Values estimated by a neural network for materials that may not exist (not first-principles results):

ML-PBE0 gives Ca3Ga2O6 (I4/mmm) an electronic permittivity of 3.49.
ML-HSE06 predicts that AgGe₂As₃ (Imm2) has an estimated band gap of 0.00 eV.
ML-r2SCAN predicts that Ga₂CoLa₅ (Pbam) has a plasma frequency of 1.99 eV.
ML-r2SCAN+rVV10 predicts that Ge (110) on an InP (110) substrate, fit 2 (remark: this method failed a lab check) has a work of separation of 1.98 J/m².
ML-RPBE gives the (211) surface of Pd₂SrLaS₄ (P4₂/mmc) an adsorption energy of O by RPBE of 0.69 eV.
ML-r2SCAN+rVV10 gives HfRb₂I₂BrClF₂ (Cm) a mean lattice thermal conductivity with one isotope of each element at 300 K by the Boltzmann equation in r2SCAN of 0.52 W/(m K).
ML-r2SCAN+rVV10 gives CoSi (110) on a BaSiO₃ (001) substrate (remark: this method failed a lab check) a work of separation of 0.87 J/m².
ML-r2SCAN gives V2WRu9 (R3m) a bulk modulus of 307 GPa.
ML-r2SCAN predicts that scandium chromite (P2₁) has an electronic permittivity by r2SCAN of 5.36.
ML-r2SCAN with HSE06 band edges predicts that GaP (001) with a Ti₂N overlayer (remark: this method failed a lab check) has an electron barrier of 1.14 eV.
ML-r2SCAN with hybrid band edges predicts that amorphous Ta0.6La0.4O2.1 on GaN (remark: a learned potential made the glass; this method failed a lab check) has an electron barrier of 1.69 eV.
ML-r2SCAN gives the (101) surface of Ir₇GaSr₂₄O₄₈ (P1̄) a work function of 4.11 eV.
ML-r2SCAN+rVV10 with HSE06 band edges predicts that the SrY₂O₄ (100)/cubic C (110) heterojunction has a valence offset (film less substrate) of 0.07 eV.
ML-r2SCAN predicts that Fe₁₄YS₁₁O₃₆ (P3) has a mean electron effective mass of 18.9 m_e.
ML-r2SCAN+rVV10 gives Co(0001) on Ta2Si(101) (CuAl2 structure) (remark: this method failed a lab check) a work of separation of 4.47 J/m².
ML-r2SCAN predicts that PaO₅Ta (C2/c) has a mean electron effective mass of 4.8 m_e.